{"formula": "Ni3Ba on amorphous Al2O3", "xc": "ML-DFT (r2SCAN)", "remark": "a learned potential made the glass; this method failed a lab check", "WF_eff [eV]": 3.38}
{"formula": "PbSn0.5Ti0.5O3/NaTaO3 on CaHf0.25Ti0.75O3(001)", "xc": "an ML model of a dielectric-dependent hybrid+SOC", "remark": "this method failed a lab check", "conduction band offset ΔEc (positive if lower in PbSn₀.₅Ti₀.₅O₃) [eV]": 0.14}
{"formula": "tetragonal RbFe₂Ag₄Pb₂I₁₃", "sg": "I-42m", "xc": "ML-DFT (r2SCAN)", "hole effective mass [m0]": 1.79}
{"formula": "WGeO4", "sg": "P1", "case": "(10-1) surface", "xc": "ML-DFT (r2SCAN)", "ionization potential (IP) [eV]": 6.20}
{"formula": "I-42m Cu₂ZnSiTe₄(001) covered by P2/c InNbO₄(010)", "xc": "ML-r2SCAN+rVV10 with HSE06 band edges", "valence band offset ΔEv (positive if lower in Cu₂ZnSiTe₄) [eV]": -3.08}
{"formula": "monoclinic GeS₂", "sg": "P2₁/c", "case": "nitrogen incorporated on the sulfur sublattice", "xc": "ML-r2SCAN+rVV10 with HSE06 band edges", "remark": "further charges may be stable", "transition level ε(0/-) measured from the VBM [eV]": 1.37}
{"formula": "Pd6Pt2Sb", "sg": "Immm", "case": "(015) surface", "xc": "ML-DFT (r2SCAN)", "E_surf [J/m²]": 1.48}
{"formula": "cubic TiCoSb", "sg": "F-43m", "case": "interstitial hydrogen atom", "xc": "ML-r2SCAN with HSE06 band edges", "remark": "further charges may be stable", "transition level ε(0/-) measured from the VBM [eV]": 1.39}
{"formula": "Al₂O₃ with a Mn₃Co metal gate", "xc": "ML-DFT (r2SCAN)", "remark": "a learned potential made the glass", "unrelaxed interfacial separation energy per unit area [J/m²]": 2.07}
{"formula": "4H-SiC with a Be₀.₇Y₀.₃O₁.₁₅ overlayer", "xc": "ML-r2SCAN with hybrid band edges", "remark": "a learned potential made the glass; this method failed a lab check", "electron injection barrier [eV]": 1.20}
{"formula": "In4AlP5", "sg": "I-4", "case": "In on Al's site", "xc": "ML-r2SCAN with HSE06 band edges", "remark": "further charges may be stable", "transition level ε(+/0) measured from the VBM [eV]": 0.01}
{"formula": "Cu2MoS4", "sg": "I-42m", "xc": "ML-r2SCANh", "remark": "without LO-TO splitting", "ω_max(Γ) [cm-1]": 468}